Estimates for ideal, clean interfaces

Compound & Theory & Remark & Work of separation W$_{sep}$ [J m-2] \\
\hline
P63/mmc PtSb(10-11) on Pm-3m TlBr(110) & estimated r²SCAN+rVV10 & this method failed a lab check: work of separation & 0.72 \\
film of TiIr$_{3}$(100) on WO$_{3}$(001) & estimated r²SCAN+rVV10 & this method failed a lab check: work of separation & 1.76 \\
film of MnAs(10-10) on Ir$_{3}$Si$_{4}$(100) & estimated r²SCAN+rVV10 & - & 2.48 \\
Ga(010) on MoC(10−10) (tungsten carbide structure) & estimated r²SCAN+rVV10 & this method has passed no lab check, and failed one on pairs that react & 2.68 \\
film of LiPb(11-20) on ScSe(100) & estimated r²SCAN+rVV10 & - & 0.61 \\
film of Ni$_{2}$Si(001) on Ge$_{2}$ON$_{2}$(110) & estimated r²SCAN+rVV10 & this method failed a lab check: work of separation & 2.63 \\
film of SrTl(100) on LuPd(110) & estimated r²SCAN+rVV10 & - & 1.79 \\
film of CuAu(101) on FeNi$_{3}$(100) & estimated r²SCAN+rVV10 & - & 3.41 \\
R-3m Bi3Se4(0001) on Pm-3m HoHg(111) & estimated r²SCAN+rVV10 & - & 2.67 \\
Ir(001) on LaPO$_{4}$(010) (monazite structure) & estimated r²SCAN+rVV10 & this method failed a lab check: a work of adhesion's change between two substrates & 0.86 \\
Zn(0001) on HfO$_{2}$(101) (tetragonal zirconia structure) & estimated r²SCAN+rVV10 & this method failed a lab check: a work of adhesion's change between two substrates & 0.48 \\
Fd-3m LaNi2(100) on P-6m2 MoP(0001) & estimated r²SCAN+rVV10 & - & 3.46 \\
P63/mmc Cd(10-10) on I41/amd Sn(110) & estimated r²SCAN+rVV10 & - & 1.07 \\
film of Nb$_{5}$Si$_{3}$(110) on CdZnTe$_{2}$(100) [zincblende (110)] & estimated r²SCAN+rVV10 & this method failed a lab check: work of separation & 2.15 \\
antiperovskite Ti₃AlN(111)/cubic Tl₂PtCl₆(111) junction & estimated r²SCAN+rVV10 & this method failed a lab check: work of separation & 2.39 \\
film of CoPt(101) on ScTaO$_{4}$(010) & estimated r²SCAN+rVV10 & this method failed a lab check: work of separation & 1.02 \\
R-3c InF3(10-14) on P63/mmc GaSe(0001) & estimated r²SCAN+rVV10 & - & 0.35 \\
film of Au(110) on Na$_{2}$Se(110) & estimated r²SCAN+rVV10 & this method failed a lab check: work of separation & 0.96 \\
film of MoP(10-10) on Ta$_{4}$AlC$_{3}$(0001) & estimated r²SCAN+rVV10 & - & 4.27 \\
film of Li(110) on Ta$_{2}$N(0001) & estimated r²SCAN+rVV10 & - & 2.92 \\
Ag(001) on GaN(10−10) (wurtzite structure) & estimated r²SCAN+rVV10 & this method failed its lab check & 1.37 \\
film of Al(110) on RhSi(110) & estimated r²SCAN+rVV10 & - & 2.38 \\
film of TaN(10-11) [P-62m] on SrCO$_{3}$(101) & estimated r²SCAN+rVV10 & this method failed a lab check: work of separation & 1.42 \\
P63/mmc Na3Sb(10-10) on F-43m GaP(110) & estimated r²SCAN+rVV10 & - & 0.49 \\